Machine-learning estimates for possibly hypothetical materials

At the ML-r2SCAN level, BaPd$_{3}$Mn (P2$_{1}$/m, monoclinic) shows a colour CIELAB (L*) of 75.
According to ML-r2SCAN, MgTi4Ni5 (P4/mmm) has an elastic constant (C13) of 116 GPa.